Estimated by a model fitted to DFT

Within ML-predicted HSE06, the La_Al-W_Al complex in theta-Al2O3 is found to have an energy lowering upon pairing, La_Al(0) + W_Al(-2) → La_Al–W_Al(-2) of 0.5 eV. Within ML-HSE06, a nearest-neighbor pair of substitutional magnesium on the hafnium sublattice and beryllium in place of one hafnium atom in baddeleyite-type HfO2 (remark: shallow levels aren't counted) is found to have an energy of the 0/-1 transition below the conduction band bottom of 4.25 eV. Pd_int(+1) in ZrO2 (monoclinic) was studied in ML-estimated HSE06, where its migration enthalpy equals 2.8 eV. Within ML-predicted HSE06, S substituting for Si with one Sc atom in place of a host Si atom as its nearest neighbour in 4H-SiC in P63mc is found to have a binding energy (positive if they attract) (S_Si(+2) + Sc_Si(-1) → S_Si–Sc_Si(+1)) of 1.17 eV.